Machine-learning estimates, not calculations

Task: estimate the ML-predicted HSE06 result for the H interstitial and the Be_i defect on neighbouring sites in monoclinic HfO2.
Answer: binding energy, neutral complex from neutral partners 2.22 eV

Task: estimate the ML-predicted HSE06 result for a single Mo atom replacing Ga directly beside C occupying one Ga site in beta-Ga2O3.
Answer: charge-conserving binding energy for C_Ga(+1) + Mo_Ga(+1) → C_Ga–Mo_Ga(+2) 0.19 eV

Q: What does ML-estimated HSE06 give for a single Mg atom replacing Si directly beside F at a site normally held by C in 4H-SiC?
A: The fixed-charge binding energy for F_C(+1) + Mg_Si(-1) → F_C–Mg_Si(0) is 3.57 eV.

Q: What does ML-predicted HSE06 give for a lanthanum atom occupying a zirconium site paired with substitutional lithium on the zirconium sublattice in monoclinic ZrO2?
A: The binding energy (attraction positive) for La_Zr(-1) + Li_Zr(-1) → La_Zr–Li_Zr(-2) is 0.79 eV.